Properties predicted by machine learning for possibly hypothetical materials (not first-principles results).

| Crystal | Space group | Case | Functional | Remark | Result |
|---|---|---|---|---|---|
| monoclinic F6In3MgPu2 | C2/m | - | ML-HSE06 | - | estimated band-gap energy 0.00 eV |
| hexagonal Ho2Se4Zn | P63mc | - | ML-r2SCAN | 4f levels left out | estimated band-gap energy 1.52 eV |
| InSe(0001) (P-6m2) deposited on AlB2-type YSi2(10-10) | - | - | ML-r2SCAN+rVV10 | this method failed a lab check | work of separation 0.34 J m-2 |
| hexagonal Ba5Pb3 | P63/mcm | - | ML-r2SCAN+rVV10 | - | estimated band-gap energy 0.00 eV |
| fcc hafnium metal | - | dilute-limit Ru incorporation | ML-r2SCAN | - | dissolution energy from the elemental solute 0.02 eV |
| Li2PbS2 | P-3m1 | Cl on S's site | an ML model of the study of a defect (r2SCAN, against HSE06's band edges, with one trapped carrier's self-interaction removed) | further charges may be stable | mid-gap defect formation energy in the most favourable chemical-potential limit 0.39 eV |
| amorphous Y0.8Ti0.2O1.16N0.29 on In2AsP | - | - | ML-r2SCAN with hybrid band edges | a learned potential made the glass; this method failed a lab check | conduction-band offset ΔEc (Y0.8Ti0.2O1.16N0.29 relative to In2AsP) 2.41 eV |
| monoclinic BaCrF7Mg | P2/c | - | ML-r2SCAN+U | without LO-TO splitting | top zone-centre optical mode 625 1/cm |
| orthorhombic Ca2SnO4(010) covered by trigonal Si3N4(10-10) | - | - | ML-r2SCAN+rVV10 with HSE06 band edges | - | VBO (Si3N4 − Ca2SnO4) 1.53 eV |
| tetragonal BeCu2HfS4 | I-42m | Cu_Be defect | ML-r2SCAN with HSE06 band edges | further charges may be stable | E(0/-) - E_VBM 0.62 eV |
| triclinic CoF6Tl | P-1 | - | ML-HSE06 | - | ion-clamped dielectric constant 2.81 |
| NaFe3Hg3Rh4Pb3O9 | P-3m1 | - | ML-r2SCAN | - | estimated band-gap energy 0.00 eV |
| La4LuBiV6O24 | C2 | Cl on O's site | ML-DD-RSH-CAM | further charges may be stable | E(+/0) - E_VBM 2.79 eV |
| Si3C3N8 | Pm | interstitial N | ML-DD-RSH-CAM | further charges may be stable | E(+/0) - E_VBM 2.18 eV |
| La0.62Si0.38O0.85N0.56 glass | - | - | ML-HSE06 | a learned potential made the glass | estimated band gap including tail states 3.72 eV |
| rhombohedral Ba3O9Sc4 | R-3m | (01-12) surface, from the bulk band edges | ML-HSE06 | - | VBM depth below vacuum 4.98 eV |
| tetragonal AsAu2InS4 | I-4 | Au vacancy migration, ion charge: 1, path: the easiest | ML-HSE06 on a learned potential's paths | - | migration energy ΔEm 0.50 eV |
| orthorhombic CsNa2Se4V | Pnma | - | ML-r2SCAN | - | ε∞ (r2SCAN) 4.69 |
| rhombohedral Ba2NF(0001) covered by tetragonal MnAl(001) | - | - | ML-r2SCAN+rVV10 with HSE06 band edges | this method failed a lab check | n-type barrier height 1.17 eV |
| rhombohedral Bi3O14Ru4Y | R-3m | O vacancy migration, path: the easiest | ML-r2SCAN on a learned potential's paths | - | migration energy ΔEm 1.11 eV |
| AgPd4S8 | F-43m | - | ML-r2SCAN | - | Drude plasma frequency calculated with r2SCAN 2.06 eV |
| tetragonal As4CdHgSi2 | I-4 | (100) surface | ML-r2SCAN | - | surface energy γ 0.66 J m-2 |
| cubic HfW2(100) deposited on orthorhombic BaMgF4(010) | - | - | ML-r2SCAN+rVV10 | this method failed a lab check | work of separation 0.97 J m-2 |
| monoclinic AuBaGaSe3 | C2/m | - | ML-r2SCAN | - | low-frequency dielectric constant 12.6 |
| tetragonal K2HgO2(110) deposited on trigonal HfS2(0001) | - | - | ML-r2SCAN+rVV10 | this method failed a lab check | work of separation 0.30 J m-2 |
| rhombohedral Sb2TeSe2(0001) covered by cubic SiC2N4(100) | - | - | ML-r2SCAN+rVV10 with HSE06 band edges | - | VBO (SiC2N4 − Sb2TeSe2) -2.04 eV |
| (ZnO)0.71(B2O3)0.213(Y2O3)0.077 glass | - | - | ML-r2SCAN+rVV10 | a learned potential made the glass | energy of formation from the elements -2.26 eV/atom |
| monoclinic tin sesquiselenide | C2/c | - | ML-HSE06 | - | estimated band-gap energy 0.62 eV |
| trigonal Ge2S3 | P-31m | - | ML-r2SCAN+rVV10 | - | heat of formation -0.31 eV/atom |
| LaCu3SiHg3S8 | P-1 | at 300 K | ML-r2SCAN | - | kL (no isotope scattering) 0.59 W/m·K |
| La(001) on Al-ended V2AlC(0001) (211 MAX structure) | - | - | ML-r2SCAN+rVV10 | this method failed a lab check | work of separation 2.27 J m-2 |
| trigonal Cu4KS4 | P-3m1 | - | ML-LDA | - | estimated band-gap energy 0.00 eV |